Machine-learning estimates, not calculations

| Crystal | Symmetry | System | Method | Remark | Result |
|---|---|---|---|---|---|
| monoclinic HfO$_2$ | - | oxygen-vacancy-assisted migration of oxygen-site phosphorus, +3 charge state | ML-predicted hybrid DFT (HSE06) | - | migration barrier 2.47 eV |
| zinc-blende SiGe | F-43m | Ga on Si's site next to interstitial C, an ordered alloy | ML-predicted hybrid DFT (HSE06) | - | binding energy E$_b$ for Ga$_{\mathrm{Si}}$[-1] + C$_{\mathrm{i}}$[+1] → (Ga$_{\mathrm{Si}}$-C$_{\mathrm{i}}$)[0] (isolated defects minus complex) 0.63 eV |
| zinc-blende GaAs | #216 | gallium-on-arsenic antisite defect paired with molybdenum substituting for gallium | ML-predicted hybrid DFT (HSE06) | shallow levels aren't counted | charge-state transition level (+1/0) referenced to the VBM 0.2 eV |
| bulk 2H-WS$_2$ | - | migration of the palladium interstitial, +2 charge state | surrogate DFT (r2SCAN) | - | migration barrier 1.08 eV |